Within ML-RPBE, YSi2(01-11) surface [P-3m1] is found to have a hydrogen adsorption energy calculated with the RPBE functional of 0.00 eV. a hexagonal Ta4AlC3 (0001) contact to rhombohedral Bi2Se3 (0001) was studied in ML-r²SCAN+rVV10 with HSE06 band edges (remark: this method failed a lab check), where its ΦBn equals -0.67 eV. Within ML-DFT-r2SCAN, TiPt12Zn3 [P4/mmm] is found to have a bulk modulus K of 241 GPa. Within ML-DFT-r2SCAN, Pa and V on each other's sites in PaVO5 [P21/c] (charge: 0) is found to have a close anti-site pair energy of 2.47 eV. a crystalline CaYN2/amorphous Al2O3 stack was studied in ML-DFT-r2SCAN (remark: a learned potential made the glass), where its unrelaxed Wad equals 2.88 J/m². Within ML-r²SCAN+rVV10, a neutral Te vacancy in LaPdTe [Cmm2] (Te-rich) is found to have a defect formation energy of 3.54 eV. a tetragonal MoO2 (100) contact to cubic ZnS (110) was studied in ML-r²SCAN+rVV10 with HSE06 band edges (remark: this method failed a lab check), where its ΦBn equals 2.32 eV. Within ML-r²SCAN with HSE06's shift, a-Si0.41Al0.39Hf0.2O1.805 (remark: a learned potential made the glass; this method failed a lab check) is found to have an estimated Tauc gap energy ET of 6.14 eV. bilayer Mg3Si4O10(OH)2 was studied in ML-r²SCAN+rVV10 (remark: this method failed a lab check), where its work of separation W_sep equals 0.247 J/m². Within ML-DFT-r2SCAN, Ta5Ga3(0 0 1) surface [Amm2] is found to have a surface energy σ of 2.42 J/m². La2PoAs [P-4m2] was studied in ML-DFT-HSE06, where its estimated energy band gap equals 0.00 eV. Ba2NiRuTe6 [P2] was studied in ML-DFT-r2SCAN, where its estimated energy band gap equals 0.00 eV. Sc3AlGaNiC [P4mm] was studied in ML-DFT-r2SCAN, where its electrical resistivity at 300 K equals 38.2 μΩ cm. Al2Ti4Pt3(10-10) surface [P-3m1] was studied in ML-DFT-r2SCAN, where its WF equals 3.99 eV. Within ML-DFT-r2SCAN, DyZr3N2(0001) surface [R-3m] is found to have a surface energy σ of 1.70 J/m². an amorphous Al0.8B0.2O1.5 gate dielectric on GaP was studied in ML-r²SCAN with hybrid band edges (remark: a learned potential made the glass; this method failed a lab check), where its conduction band offset of the insulator with respect to the semiconductor equals 2.16 eV. Within ML-DFT-r2SCAN, a-Si0.59Sc0.32Al0.09O1.795 (remark: a learned potential made the glass) is found to have an energy of formation of -3.15 eV atom⁻¹. RbZn4P3(10-14) surface [R-3m] was studied in ML-DFT-r2SCAN, where its E_vac − E_VBM equals 3.54 eV. Ca6Sn6Pd3Rh [Pmmn] was studied in ML-DFT-r2SCAN, where its shear modulus equals 30.2 GPa. Within ML-DFT-r2SCAN, Te in Cu at 800 K is found to have a free energy of grain boundary segregation of -0.92 eV. Within ML-DFT-r2SCAN, a crystalline CuTc/amorphous Al2O3 stack, with 2 interfacial O atoms per nm² (remark: a learned potential made the glass) is found to have an unrelaxed Wad of 1.82 J/m². The (110) surface of AgInHfTe4 [P4122] was studied in ML-DFT-r2SCAN, where its E_vac − E_VBM equals 5.26 eV. Within ML-DFT-r2SCAN, ordered Nb3Al3.5In0.5Ru6 [P4/mmm] is found to have a formation energy per atom of -0.66 eV atom⁻¹. Ba0.5Pb0.5ZrO3/La0.5Y0.5LuO3 on LaScO3(001) was studied in an ML model of a dielectric-dependent hybrid with spin–orbit coupling (remark: this method failed a lab check), where its conduction band offset of the second layer with respect to the first layer equals 2.47 eV. Within ML-DFT-r2SCAN, La3Be3Tl8 [C2/m] is found to have a plasma energy of 3.10 eV. Within ML-DFT-r2SCAN, NaHf4S8 [P3m1] is found to have a bulk modulus K of 31.3 GPa. Within ML-r²SCAN+rVV10, amorphous Al86W14 oxide (remark: a learned potential made the glass) is found to have a tensile modulus of 129 GPa. The (100) surface of U2Pt2Fe [P4/mbm] was studied in ML-DFT-r2SCAN, where its WF equals 3.81 eV. Within ML-DFT-r2SCAN, MgPd4In3(0 0 1) surface [I4/mmm] is found to have a WF of 4.05 eV. Y6In3Te10As5 [Pccm] was studied in ML-r²SCAN+rVV10, where its shear modulus equals 31.3 GPa. Within ML-DFT-r2SCAN, TiCrSi4 [F222] is found to have a formation energy per atom of -0.29 eV atom⁻¹. Within ML-DFT-PBEsol, Li3Y2Au [F-43m] is found to have a bulk modulus K of 38.8 GPa.